Neural-network predictions (not calculations):

Q: What does ML-r²SCAN, quasi-harmonic to first order give for ThCo2C2 in I4/mmm?
A: The average linear CTE at 300 K (r2SCAN) is 7.1 10⁻⁶/K.

Task: estimate the ML-r²SCAN, quasi-harmonic to first order result for Y₂CuSb₄ in No. 115.
Answer: average linear CTE at 300 K (r2SCAN) 13.6 10⁻⁶/K

Q: What does ML-r²SCAN+rVV10, quasi-harmonic to first order give for RbK₂Na₉Bi₄ in No. 123?
A: The average linear CTE at 300 K (r2SCAN) is 39.5 10⁻⁶/K.

Task: estimate the ML-r²SCAN, quasi-harmonic to first order result for MgIn in No. 221.
Answer: average linear CTE at 300 K (r2SCAN) 25.5 10⁻⁶/K

Q: What does ML-r2SCAN meta-GGA give for ZrRh in Fm-3m?
A: The direction-averaged coefficient of linear thermal expansion (CLTE) at 300 K is 8.7 10⁻⁶/K.

Q: What does ML-r2SCAN meta-GGA give for Li₂BeSiO₄ in No. 121?
A: The direction-averaged coefficient of linear thermal expansion (CLTE) at 300 K is 8.9 10⁻⁶/K.

Q: What does ML-r2SCAN meta-GGA give for PtGe₂ in No. 58?
A: The direction-averaged coefficient of linear thermal expansion (CLTE) at 300 K is 10.9 10⁻⁶/K.

Q: What does ML-r²SCAN, quasi-harmonic to first order give for Y₂MgCu in No. 123?
A: The average linear CTE at 300 K (r2SCAN) is 13.4 10⁻⁶/K.

Q: What does ML-r2SCAN meta-GGA give for SrAg₃GaSe₄ in No. 15?
A: The direction-averaged coefficient of linear thermal expansion (CLTE) at 300 K is 16.8 10⁻⁶/K.

Task: estimate the ML-r²SCAN+rVV10 result for ZrBi₂ in No. 62.
Answer: direction-averaged coefficient of linear thermal expansion (CLTE) at 300 K 11.9 10⁻⁶/K

Task: estimate the ML-r2SCAN meta-GGA result for Rb₃KAg₂P₂ in No. 8.
Answer: direction-averaged coefficient of linear thermal expansion (CLTE) at 300 K 24.7 10⁻⁶/K

Task: estimate the ML-r2SCAN meta-GGA result for CaMnBeP₂ in No. 11.
Answer: direction-averaged coefficient of linear thermal expansion (CLTE) at 300 K 12.3 10⁻⁶/K

Task: estimate the ML-r2SCAN meta-GGA result for K₄FeCoAu₂ in No. 162.
Answer: direction-averaged coefficient of linear thermal expansion (CLTE) at 300 K 26.5 10⁻⁶/K

Q: What does ML-r²SCAN+rVV10 give for Hf3Mg4Zn2Se12 in Pmma?
A: The direction-averaged coefficient of linear thermal expansion (CLTE) at 300 K is 9.0 10⁻⁶/K.

Task: estimate the ML-r2SCAN meta-GGA result for ScIn₇N₈ in No. 8.
Answer: direction-averaged coefficient of linear thermal expansion (CLTE) at 300 K 3.7 10⁻⁶/K

Q: What does ML-r2SCAN meta-GGA give for Li2ZnMo2O8 in R3?
A: The direction-averaged coefficient of linear thermal expansion (CLTE) at 300 K is 16.1 10⁻⁶/K.